Approximate values from a learned model for possibly hypothetical materials

[ML-r²SCANh] Ba2ScSbO6 (R-3): heat of formation = -3.0 eV atom⁻¹
[ML-r²SCAN+U] Cs2Ag2ZnF6 (C2/m): heat of formation = -2.2 eV atom⁻¹
[ML-r2SCAN] RbKSnSi3As6 (C2/c): heat of formation = -0.3 eV atom⁻¹
[ML-r2SCAN] SbAg11Si (I41/acd): heat of formation = 0.1 eV atom⁻¹
[ML-r2SCAN] BaSr2Zn6 (P6/mmm): heat of formation = -0.2 eV atom⁻¹
[ML-r2SCAN] La3Gd6Zn22Te6Pt27 (P-62m): heat of formation = -0.8 eV atom⁻¹
[ML-r2SCAN] Sc3Ru2Sn4 (C2/m): heat of formation = -0.5 eV atom⁻¹
[ML-r2SCAN] Ca3Ga3Sn16W2O44 (P-42m): heat of formation = -2.0 eV atom⁻¹